Sr3Cu2Si4 [C2/m]
functional: ML-DFT (r2SCAN)
Drude plasma energy ħΩ_p: 3.30 eV

Ti2Pd3 [C2/c], (100) surface
functional: ML-DFT (r2SCAN)
vacuum work function: 4.29 eV

K2Hf2O5 [I4/m]
functional: ML-DFT (r2SCAN)
estimated energy gap: 4.31 eV

AcYO3 [F222]
functional: ML-DFT (r2SCAN)
effective mass of holes: 2.88 m₀

β-AlIn0.5Ga0.5O3/β-Al1.5Ga0.5O3 on β-Ga2O3(010)
functional: an ML model of a dielectric-dependent hybrid + spin-orbit coupling
remark: this method failed a lab check
VBO (β-AlIn0.5Ga0.5O3 relative to β-Al1.5Ga0.5O3): 0.08 eV

Pt6Zn5Fe [Immm]
functional: ML-DFT (r2SCAN)
Drude plasma energy ħΩ_p: 4.91 eV

Fe3V3Pd2 [Pmmm], neutral Fe vacancy, Fe-rich
functional: ML-DFT (r2SCAN)
formation energy: 1.80 eV

VOF3 [Pc], (100) surface
functional: ML-DFT (r2SCAN)
surface energy γ: 0.10 J/m2